formula & space group & case & theory & remark & result \\
\hline
Ru (0001)/B-ended AlB$_2$ (0001) interface & - & - & ML-r2SCAN+rVV10 & this method failed a lab check & work of separation W$_{sep}$ 4.66 J m-2 \\
SbF$_3$ (Swarts reagent) & R$\bar{3}$c & - & ML-DFT-r2SCAN & - & static dielectric constant 21.1 \\
ordered Cs$_7$Pb$_2$I$_9$Br$_{0.5}$Cl$_{1.5}$ & Cm & - & ML-r2SCAN+rVV10 & without LO-TO splitting & highest optical phonon frequency at Γ 149 cm⁻¹ \\
PbHfO$_4$ & I$\bar{4}$m2 & migration of the oxygen interstitial, path: the easiest & ML-r2SCAN on a learned potential's paths & - & E$_{mig}$ 1.21 eV \\